ML-r2SCAN+U predicts that a neutral missing oxygen atom (Va_O) in V3ZnSi2O8 (Cmm2, no. 35) (O-rich) has a defect formation enthalpy ΔHf of 5.62 eV.
ML-r2SCAN+rVV10 gives a neutral missing selenium atom (VSe) in AgBe2GaSe4 (Cm, no. 8) (Se-rich) a defect formation enthalpy ΔHf of 1.77 eV.
ML-r2SCAN meta-GGA predicts that a neutral missing germanium atom (VGe) in Fe7Ge (C2/m, no. 12) (Ge-rich) has a defect formation enthalpy ΔHf of 2.28 eV.
ML-r2SCAN meta-GGA gives a neutral missing nitrogen atom (VN) in TiW3N4 (Cm, no. 8) (N-rich) a defect formation enthalpy ΔHf of 1.42 eV.
ML-r2SCAN+U gives a neutral missing oxygen atom (VO) in LaCr3O6 (C2/m, no. 12) (O-rich) a defect formation enthalpy ΔHf of 5.45 eV.
ML-HSE06 hybrid DFT predicts that a neutral missing oxygen atom (VO) in Hf24SnGe7O64 (P-42m, no. 111) (O-rich) has a defect formation enthalpy ΔHf of 3.66 eV.
ML-r2SCAN meta-GGA predicts that a neutral missing oxygen atom (VO) in NaLa2SbO6 (P21/c, no. 14) (O-rich) has a defect formation enthalpy ΔHf of 4.42 eV.
ML-r2SCAN+rVV10 predicts that a neutral missing oxygen atom (Va_O) in LiFe2(VO4)(SO4)2 (P-1, no. 2) (O-rich) has a defect formation enthalpy ΔHf of 2.48 eV.
ML-r2SCAN+rVV10 gives a neutral missing silver atom (VAg) in AgCdAlS3 (C2221, no. 20) (Ag-rich) a defect formation enthalpy ΔHf of 1.25 eV.
ML-r2SCAN meta-GGA predicts that a neutral missing gallium atom (VGa) in CaGa2Cd (Fm-3m, no. 225) (Ga-rich) has a defect formation enthalpy ΔHf of 0.12 eV.
ML-r2SCAN meta-GGA gives a neutral missing iridium atom (VIr) in Sc3Ir4In (Im-3m, no. 229) (Ir-rich) a defect formation enthalpy ΔHf of 1.40 eV.
ML-r2SCAN meta-GGA predicts that a neutral Ni vacancy in Ni3Al (Pm-3m) (Ni-rich) has a defect formation enthalpy ΔHf of 1.79 eV.
ML-r2SCAN+rVV10 gives a neutral Te vacancy in Sc2MoTe3O12 (Pnma) (Te-rich) a defect formation enthalpy ΔHf of 5.92 eV.
ML-r2SCAN+rVV10 gives a neutral missing tellurium atom (VTe) in BeAl2Te4 (I-4, no. 82) (Te-rich) a defect formation enthalpy ΔHf of 2.99 eV.
ML-r2SCAN meta-GGA gives a neutral missing nickel atom (VNi) in ZrNi2As2 (I4/mmm, no. 139) (Ni-rich) a defect formation enthalpy ΔHf of -0.19 eV.
ML-r2SCAN meta-GGA gives a neutral La vacancy in LaIr2Ge2 (P4/nmm) (La-rich) a defect formation enthalpy ΔHf of 4.78 eV.
ML-r2SCAN meta-GGA predicts that a neutral missing copper atom (VCu) in La8Cu8Te3Se9O4 (P-4, no. 81) (Cu-rich) has a defect formation enthalpy ΔHf of -0.13 eV.
ML-r2SCANh gives a neutral O vacancy in Na2Sn3Ge3O10 (C2/c) (O-rich) a defect formation enthalpy ΔHf of 3.40 eV.
ML-HSE06 hybrid DFT gives a neutral missing sulfur atom (VS) in MgIr2S4 (Fd-3m, no. 227) (S-rich) a defect formation enthalpy ΔHf of 3.20 eV.
ML-r2SCAN meta-GGA predicts that a neutral P vacancy in CrAlP (I4mm) (P-rich) has a defect formation enthalpy ΔHf of 2.86 eV.
ML-r2SCAN meta-GGA predicts that a neutral Pr vacancy in AgPr2Ir2 (Immm) (Pr-rich) has a defect formation enthalpy ΔHf of 3.42 eV.
ML-r2SCAN meta-GGA gives a neutral O vacancy in Ca4MnO5 (I4/m) (O-rich) a defect formation enthalpy ΔHf of 6.61 eV.
ML-r2SCAN meta-GGA gives a neutral missing potassium atom (VK) in K(NH3)2Br (C2/c, no. 15) (K-rich) a defect formation enthalpy ΔHf of 4.42 eV.
ML-r2SCAN meta-GGA predicts that a neutral Hf vacancy in HfZn2Rh (P4/mmm) (Hf-rich) has a defect formation enthalpy ΔHf of 1.69 eV.